Machine-learning estimates, not calculations

hexagonal magnesium (0001)/rhombohedral lanthanum aluminate (11-20) stack / surrogate r²SCAN+rVV10 (remark: this method failed a lab check: work of separation) / work of separation W$_{sep}$ 0.93 J/m^2
cubic cobalt monosilicide (100)/cubic Sc$_{3}$InN (110) stack / surrogate r²SCAN+rVV10 / work of separation W$_{sep}$ 2.84 J/m^2
titanium (0001) coating on lanthanum aluminate (10−14) / surrogate r²SCAN+rVV10 (remark: this method failed a lab check: a work of adhesion's change between two substrates) / work of separation W$_{sep}$ 2.56 J/m^2
Pm-3m MgAu(110) on P6/mmm ThNi2(10-11) / surrogate r²SCAN+rVV10 / work of separation W$_{sep}$ 2.16 J/m^2
cubic titanium nitride (100)/hexagonal technetium (0001) stack / surrogate r²SCAN+rVV10 / work of separation W$_{sep}$ 2.9 J/m^2
hexagonal aluminum diboride (0001)/hexagonal potassium antimonide (10-10) stack / surrogate r²SCAN+rVV10 (remark: this method failed a lab check: work of separation) / work of separation W$_{sep}$ 0.75 J/m^2
hexagonal Hf$_{5}$Ge$_{3}$ (10-10)/orthorhombic LaRh (001) stack / surrogate r²SCAN+rVV10 / work of separation W$_{sep}$ 2.94 J/m^2
hexagonal scandium monotelluride (10-13)/α-Al (100) stack / surrogate r²SCAN+rVV10 / work of separation W$_{sep}$ 1.67 J/m^2
bcc vanadium (111)/orthorhombic potassium aurate (001) stack / surrogate r²SCAN+rVV10 (remark: this method failed a lab check: work of separation) / work of separation W$_{sep}$ 0.36 J/m^2
hcp osmium (10-11)/monoclinic ScAl$_{3}$N$_{4}$ (010) [wurtzite (11-20)] stack / surrogate r²SCAN+rVV10 (remark: this method failed a lab check: work of separation) / work of separation W$_{sep}$ 2.73 J/m^2
chalcopyrite-type CuPN$_{2}$ (110)/tetragonal copper aluminum disulfide (101) stack / surrogate r²SCAN+rVV10 / work of separation W$_{sep}$ 1.15 J/m^2
orthorhombic SrNbO$_{3}$ (010)/tetragonal scandium vanadate (101) stack / surrogate r²SCAN+rVV10 (remark: this method failed a lab check: work of separation) / work of separation W$_{sep}$ 1.96 J/m^2
Im-3m Mo(110) on Pnma MoO3(100) / surrogate r²SCAN+rVV10 (remark: this method failed a lab check: work of separation) / work of separation W$_{sep}$ 2.51 J/m^2
B2 ErMg (111)/rhombohedral molybdenum disulfide (0001) stack / surrogate r²SCAN+rVV10 (remark: this method failed a lab check: work of separation) / work of separation W$_{sep}$ 1.83 J/m^2
cubic LuMg (110)/cubic calcium fluoride (110) stack / surrogate r²SCAN+rVV10 (remark: this method failed a lab check: work of separation) / work of separation W$_{sep}$ 1.16 J/m^2
NaCl-type lanthanum bismuthide (100)/cubic Mg$_{3}$NF$_{3}$ (100) stack / surrogate r²SCAN+rVV10 (remark: this method failed a lab check: work of separation) / work of separation W$_{sep}$ 0.48 J/m^2
NaCl-type holmium monosulfide (100)/CsCl-type NdCd (111) stack / surrogate r²SCAN+rVV10 / work of separation W$_{sep}$ 1.37 J/m^2
zirconium (0001) coating on iridium oxide (101) / surrogate r²SCAN+rVV10 (remark: this method has passed no lab check, and failed one on pairs that react) / work of separation W$_{sep}$ 6.42 J/m^2
cubic HoTl (100)/tetragonal AgLaOS (001) stack / surrogate r²SCAN+rVV10 (remark: this method failed a lab check: work of separation) / work of separation W$_{sep}$ 2.7 J/m^2
tetragonal SrNb$_{4}$O$_{6}$ (001)/rock-salt lithium fluoride (100) stack / surrogate r²SCAN+rVV10 (remark: this method failed a lab check: work of separation) / work of separation W$_{sep}$ 0.98 J/m^2
WC-type molybdenum phosphide (10-10)/rhombohedral bismuth ferrite (11-20) stack / surrogate r²SCAN+rVV10 (remark: this method failed a lab check: work of separation) / work of separation W$_{sep}$ 1.47 J/m^2
Au(111) on HfC(110) (rock salt structure) / surrogate r²SCAN+rVV10 (remark: this method has passed no lab check, and failed one on pairs that react) / work of separation W$_{sep}$ 3.36 J/m^2
orthorhombic hafnium monosilicide (210)/tetragonal Ta$_{2}$Se (001) stack / surrogate r²SCAN+rVV10 / work of separation W$_{sep}$ 0.64 J/m^2
P3221 SiO2(10-11) on R3m GeTe(11-20) / surrogate r²SCAN+rVV10 / work of separation W$_{sep}$ 1.37 J/m^2
tetragonal MnPd (001)/monoclinic Ni$_{3}$Sn$_{4}$ (001) stack / surrogate r²SCAN+rVV10 / work of separation W$_{sep}$ 3.49 J/m^2
lead (111) coating on corundum-type alumina (0001) / surrogate r²SCAN+rVV10 (remark: this method failed a lab check: a work of adhesion's change between two substrates) / work of separation W$_{sep}$ 0.57 J/m^2
η′-Cu$_{6}$Sn$_{5}$ (001)/rhombohedral HgIn (01-12) stack / surrogate r²SCAN+rVV10 / work of separation W$_{sep}$ 1.47 J/m^2
cubic Laves phase YPt$_{2}$ (110)/tetragonal copper gallium sulfide (110) stack / surrogate r²SCAN+rVV10 (remark: this method failed a lab check: work of separation) / work of separation W$_{sep}$ 1.84 J/m^2
cubic hafnium carbide (100)/orthorhombic titanium monosilicide (001) stack / surrogate r²SCAN+rVV10 / work of separation W$_{sep}$ 2.42 J/m^2
delafossite cuprous chromite (1-102)/tetragonal silver gallium selenide (101) stack / surrogate r²SCAN+rVV10 / work of separation W$_{sep}$ 1.03 J/m^2
Td-WTe$_{2}$ (001)/tetragonal cesium azide (110) stack / surrogate r²SCAN+rVV10 (remark: this method failed a lab check: work of separation) / work of separation W$_{sep}$ 0.12 J/m^2
Fd-3m HfW2(111) on P6/mmm NbAu2(10-10) / surrogate r²SCAN+rVV10 / work of separation W$_{sep}$ 5.8 J/m^2